# Properties predicted by machine learning for real and hypothetical materials

triclinic Tb2Pt2Se3O13 in #2 was studied in ML-HSEsol, where its formation energy equals -1.6 eV/atom.

Within ML-r2SCAN, the (102) surface of Bi2O2(CrO4) in P21/c is found to have a surface energy of 0.3 J/m2.

monoclinic mercurous tungstate (Hg2WO4) in #15 was studied in ML-HSE06, where its estimated band gap equals 2.8 eV.

a (210)-oriented orthorhombic Mg21Al9GaN24 surface in #62 was studied in ML-r2SCAN, where its ionization potential equals 3.8 eV.